Estimates, from a fitted model

For each compound: ML-estimated isotropic shear modulus [gigapascals]; ML-estimated bulk modulus [gigapascals]; ML-estimated thermal conductivity [W/(m K)]
Ce₂YSb₂Te₂Se: 31.0 61 3.82
Ba₃Fe₂Si₄O₁₃: 38.8 87 2.09
TaCrMo: 85 249 33.8
Sn₀.₇P₀.₃: 28.3 49.3 15.4
TaVMo: 68 232 47.7
iron(III) sulfide: 37.9 62 5.1
InTiPt₂Sn₂: 49.8 125 2.98
Ge₂Mn: 60 93 10.6
Ba₂Cd₂SiTe₅S: 14.4 29.3 0.430
MgZnGeO₄: 51 120 4.66
Sr₂.₉₉Mg₀.₀₁Fe₁.₉₆Al₀.₀₄Si₃O₁₂: 69 132 4.95
Ta0.2Hf0.8Si2: 113 154 23.7
Al₂Zn: 32.4 76 139
As₂Si₂O: 23.8 37.5 7.1
CeGe₂Rh₂Au (I4/mmm): 52 123 6.4
Yb₂Mo₂Au₃: 41.4 128 9.2